A fitted model's guesses for materials that may not exist (not first-principles results)

ML-r2SCAN run on CoIrPd₃₉S₁₃ [Amm2] finished: unscreened plasma frequency = 2.0 eV
ML-r2SCAN run on Zr₄In₂CTe [P3̄m1] finished: unscreened plasma frequency = 3.1 eV
ML-r2SCAN run on SrCoSi₃ [I4mm] finished: unscreened plasma frequency = 4.0 eV
ML-r2SCAN run on Y3Ta2Si4Sb2Pt4Rh3 [P-3m1] finished: unscreened plasma frequency = 2.5 eV
ML-r2SCAN run on Sr₂Mo₂N₅ [Pmm2] finished: unscreened plasma frequency ωp from the r²SCAN functional = 2.2 eV
ML-r2SCAN run on Sr3Y2AgRh2Au [Cm] finished: unscreened plasma frequency = 2.7 eV
ML-r2SCAN run on LuCrOSe₂ [C2/m] finished: unscreened plasma frequency = 0.6 eV
ML-r2SCAN, from the Fermi surface run on Ba₂InCdO₆ [R3̄] finished: mean plasma energy ħω_p = 2.1 eV
ML-r2SCAN run on Ca₂Rh₄ZnSn₃ [P4̄m2] finished: unscreened plasma frequency = 3.8 eV
ML-r2SCAN run on Sc₃Rh₄In [R3̄m] finished: unscreened plasma frequency = 2.3 eV
ML-r2SCAN run on CaIn₂Bi₂ [R3̄m] finished: unscreened plasma frequency = 1.1 eV
ML-r2SCAN run on Zr₁₀VBi₅ [I422] finished: unscreened plasma frequency = 1.9 eV
ML-r2SCAN+rVV10 run on YTi2CoRh2 [I4/mmm] finished: unscreened plasma frequency = 3.4 eV
ML-r2SCAN+rVV10 run on BaNa₄CaH [P4/mbm] finished: unscreened plasma frequency = 3.0 eV
ML-r2SCAN run on Li₃Al₄Ga₈Cu₆ [Cmmm] finished: unscreened plasma frequency = 5.7 eV
ML-r2SCAN run on SrMg₆Ga₄ [P6̄m2] finished: unscreened plasma frequency = 4.0 eV
ML-r2SCAN run on Co₆NiP₄ [P6̄m2] finished: unscreened plasma frequency = 2.0 eV
ML-r2SCAN run on Ti₂CN [Imma] finished: unscreened plasma frequency = 5.9 eV
ML-r2SCAN run on VMo₅ [C2/m] finished: unscreened plasma frequency = 7.1 eV
ML-r2SCAN run on MgNi₂Al₄ [R3̄m] finished: unscreened plasma frequency = 6.2 eV
ML-r2SCAN run on SrBi₆S₄ [R3̄m] finished: unscreened plasma frequency = 1.5 eV
ML-r2SCAN run on Zr₃Mg₅ [Cmcm] finished: unscreened plasma frequency = 2.5 eV
ML-r2SCAN run on La₃Ti₂Zn₃ [P4/mbm] finished: unscreened plasma frequency = 2.0 eV
ML-r2SCAN run on Ti12ZnRh8Au3 [Pmm2] finished: unscreened plasma frequency = 2.8 eV